Approximate values: calculated results with some random noise added.

Turning to diffusion of the Cr(Ru)-V(Ru) complex in Ru, the approximate r2SCAN meta-GGA formation energy of a vacancy amounts to about 2.77 eV.
Turning to substitutional As on the P site at the In0.5Al0.5P/In0.5Ga0.5P(001) interface (2D concentration of 1.55×10¹⁴ atoms per cm²), the approximate r2SCAN meta-GGA energy with respect to the main interfacial site when replacing phosphorus in the first atomic layer of In0.5Ga0.5P amounts to 0.03 eV.
The Eb (energy cost of separating the pair) for Fermi level at the conduction band minimum that approximate HSE06 hybrid DFT assigns to a complex of Te at the As position and Si at the As position in GaAs is 0.39 eV.
For the grain boundary segregation energy per defect for a Σ5(210) grain boundary in Mo with S for its tight atom, the approximate r2SCAN (VASP, on a learned potential's structure, cutoff ev: 450, mesh ang: 32, semicore: True) value is -2.2 eV.
In the case of P-doped a-Ti0.50(Si,Ge)0.50/Si0.5Ge0.5 contact sample 11 (dopant on Si site 1, plane 1, coordination: 2 Ge + 2 Si), the change in electron Schottky barrier height from approximate r2SCAN (VASP, relaxed) is about -0.18 eV.
For the In0.1875Ga0.8125As/In0.375Ga0.625As heterojunction (substrate: InP(001)), we find the approximate HSE06 + SOC ΔEc (second layer relative to the first layer) to be about -0.1 eV.
Here the Eb (energy cost of separating the pair) for neutral defects for a complex of a substitutional Ge dopant and a substitutional As dopant in Si is given by approximate HSE06 hybrid DFT as about 0.04 eV.
Method: approximate r2SCAN meta-GGA; property: ΔE_seg (Al0.25Ga0.75As bulk → interface); structure: the fluorine interstitial at the interface between Al0.25Ga0.75As and the GaAs(001) substrate (2D concentration of 0.78×10¹⁴ atoms per cm²); value: -0.09 eV.
The approximate r2SCAN meta-GGA number for the ΔE_seg (In0.5Al0.5As bulk → interface) of carbon substituted for arsenic or phosphorus at the interface between In0.5Al0.5As and the InP(001) substrate (2D concentration of 0.72×10¹⁴ atoms per cm²) is about 0.20 eV.
For reference, the approximate HSE06 hybrid DFT Eb (energy cost of separating the pair) for (Mg(Hf)–Sr(Hf)) (q = 0) from Mg(Hf) (q = 0) + Sr(Hf) (q = 0) for Mg on Hf's site next to Sr on Hf's site in HfO2 (Pca21) (remark: the host may rearrange around Mg_Hf–Sr_Hf(0); the host may rearrange around Mg_Hf(0)) is 1.81 eV.
